Machine-learning estimates, not calculations

Task: estimate the ML-predicted r2SCAN+rVV10 result for Pm3̄m scandium trialuminide (111) on top of Fm3̄m silver (100).
Answer: work of separation W_sep 2.2 J m-2

Task: estimate the ML-predicted r2SCAN+rVV10 result for P4/mmm CoPt (101) on top of Cmc2₁ tungsten diphosphide (010).
Answer: work of separation W_sep 2.5 J m-2

Q: What does ML-predicted r2SCAN+rVV10 give for Pnma BaCu₂S₂ (001) on top of I4̄2d silver gallium telluride (110)?
A: The work of separation W_sep is 0.8 J m-2.

Task: estimate the ML-predicted r2SCAN+rVV10 result for R3̄m PtCoO₂ (0001) on top of Pm3̄m thorium monotelluride (110).
Answer: work of separation W_sep 4.7 J m-2

Q: What does ML-predicted r2SCAN+rVV10 give for P42/mnm ZnF2(100) on Fddd RuGa2(111)?
A: The work of separation W_sep is 0.7 J m-2.

Q: What does ML-predicted r2SCAN+rVV10 give for P63/m Nb3Se4(11-20) on Pm-3n Mo3Si(111)?
A: The work of separation W_sep is 2.2 J m-2.

Task: estimate the ML-predicted r2SCAN+rVV10 result for Pm-3m CoGa(110) on P6/mmm TiB2(10-12).
Answer: work of separation W_sep 3.4 J m-2

Q: What does ML-predicted r2SCAN+rVV10 give for Pm3̄m LaPb₃ (110) on top of R3̄ Ba₂BiSbO₆ (112̄0) (remark: this method failed a lab check: work of separation)?
A: The work of separation W_sep is 1.4 J m-2.

Task: estimate the ML-predicted r2SCAN+rVV10 result for Fm-3m BaF2(110) on Fm-3m Mg2Si(110).
Answer: work of separation W_sep 1 J m-2

Q: What does ML-predicted r2SCAN+rVV10 give for Fm3̄m hafnium dodecaboride (110) on top of I4̄2d copper gallium sulfide (110) (remark: this method failed a lab check: work of separation)?
A: The work of separation W_sep is 2.3 J m-2.

Task: estimate the ML-predicted r2SCAN+rVV10 result for F4̄3m cadmium sulfide (100) on top of P4/nmm strontium hydride bromide (001).
Answer: work of separation W_sep 0.5 J m-2

Q: What does ML-predicted r2SCAN+rVV10 give for F4̄3m SiGe (110) on top of C2/m alumina (100)?
A: The work of separation W_sep is 0.3 J m-2.